Properties predicted by machine learning:

With ML-r²SCAN+rVV10, we obtain for BiBr3 (2L) (remark: this method failed a lab check) a reversible work of separation per unit interface area of 0.18 J m-2.
Calculations on MnSiTe3 (2L) with ML-r²SCAN+rVV10 (remark: this method failed a lab check) yield a reversible work of separation per unit interface area of 0.29 J m-2.
With ML-r²SCAN+rVV10, we obtain for 2L-TaSe2Br2 (SG 12) (remark: this method failed a lab check) a reversible work of separation per unit interface area of 0.23 J m-2.
With ML-r²SCAN+rVV10, we obtain for bilayer LaBr2 (remark: this method failed a lab check) a reversible work of separation per unit interface area of 0.20 J m-2.
Calculations on 2L-Bi (group 64) with ML-r²SCAN+rVV10 (remark: this method failed a lab check) yield a reversible work of separation per unit interface area of 0.37 J m-2.
Calculations on MnSb2Te4 (2L) with ML-r²SCAN+rVV10 (remark: this method failed a lab check) yield a reversible work of separation per unit interface area of 0.31 J m-2.
Calculations on YNiP2Se6 (2L) with ML-r²SCAN+rVV10 (remark: this method failed a lab check) yield a reversible work of separation per unit interface area of 0.26 J m-2.
With ML-r²SCAN+rVV10, we obtain for bilayer ZrTiTe4 (remark: this method failed a lab check) a reversible work of separation per unit interface area of 0.34 J m-2.
With ML-r²SCAN+rVV10, we obtain for LuOBr (2L) (remark: this method failed a lab check) a reversible work of separation per unit interface area of 0.27 J m-2.
With ML-r²SCAN+rVV10, we obtain for CrSeBr (2L) (remark: this method failed a lab check) a reversible work of separation per unit interface area of 0.24 J m-2.
Calculations on bilayer CuC2NH2Br with ML-r²SCAN+rVV10 (remark: this method failed a lab check) yield a reversible work of separation per unit interface area of 0.27 J m-2.
Calculations on bilayer MnP4N2H8O4 with ML-r²SCAN+rVV10 (remark: this method failed a lab check) yield a reversible work of separation per unit interface area of 0.25 J m-2.
With ML-r²SCAN+rVV10, we obtain for AlSTe3 (2L) (remark: this method failed a lab check) a reversible work of separation per unit interface area of 0.30 J m-2.
Calculations on CrFCl (2L) with ML-r²SCAN+rVV10 (remark: this method failed a lab check) yield a reversible work of separation per unit interface area of 0.24 J m-2.
Calculations on CaCl2(H2O)2 (2L) with ML-r²SCAN+rVV10 (remark: this method failed a lab check) yield a reversible work of separation per unit interface area of 0.41 J m-2.
Calculations on SbTe3 (2L) with ML-r²SCAN+rVV10 (remark: this method failed a lab check) yield a reversible work of separation per unit interface area of 0.40 J m-2.
Calculations on Bi2PO5(OH) (2L) with ML-r²SCAN+rVV10 (remark: this method failed a lab check) yield a reversible work of separation per unit interface area of 0.44 J m-2.
Calculations on SnI4O12 (2L) with ML-r²SCAN+rVV10 (remark: this method failed a lab check) yield a reversible work of separation per unit interface area of 0.73 J m-2.
Calculations on bilayer CoS with ML-r²SCAN+rVV10 (remark: this method failed a lab check) yield a reversible work of separation per unit interface area of 0.41 J m-2.
Calculations on bilayer Ta2CS2 with ML-r²SCAN+rVV10 (remark: this method failed a lab check) yield a reversible work of separation per unit interface area of 0.38 J m-2.
With ML-r²SCAN+rVV10, we obtain for the 1T-Nb2CSe2 bilayer (remark: this method failed a lab check) a reversible work of separation per unit interface area of 0.39 J m-2.
Calculations on bilayer MnRuTe4 with ML-r²SCAN+rVV10 (remark: this method failed a lab check) yield a reversible work of separation per unit interface area of 0.49 J m-2.
With ML-r²SCAN+rVV10, we obtain for bilayer PtGeI2 (remark: this method failed a lab check) a reversible work of separation per unit interface area of 0.27 J m-2.
With ML-r²SCAN+rVV10, we obtain for Pt3Te2 (2L) (remark: this method failed a lab check) a reversible work of separation per unit interface area of 0.67 J m-2.